Approximate values from a learned model (not calculations)

With ML-r2SCAN with HSE06 band edges, we obtain for NbO on AlAs(001) (remark: this method failed a lab check) an n-SBH of 1.07 eV.
With ML-r2SCAN with HSE06 band edges, we obtain for Ti₂Ga₃ on top of InP(100) (remark: this method failed a lab check) an n-SBH of 0.32 eV.
With ML-r2SCAN with HSE06 band edges, we obtain for Nb₃Sn on top of H-terminated diamond(100) (remark: this method failed a lab check) an n-SBH of 4.91 eV.
Calculations on LaIr₂ on top of InAlP₂(001) with ML-r2SCAN with HSE06 band edges (remark: this method failed a lab check) yield an n-SBH of 0.88 eV.
With ML-r2SCAN with HSE06 band edges, we obtain for Ti₂Cu₃ on top of GaN(10-10) (remark: this method failed a lab check) an n-SBH of 0.58 eV.
Calculations on Sc₃Si₅ on top of Ge(111) with ML-r2SCAN with HSE06 band edges (remark: this method failed a lab check) yield an n-SBH of 0.27 eV.
Calculations on ScNi₅ on top of ZnO(0001) with ML-r2SCAN with HSE06 band edges (remark: this method failed a lab check) yield an n-SBH of -0.65 eV.
Calculations on HfMo₂ on top of BP(001) with ML-r2SCAN with HSE06 band edges (remark: this method failed a lab check) yield an n-SBH of 0.94 eV.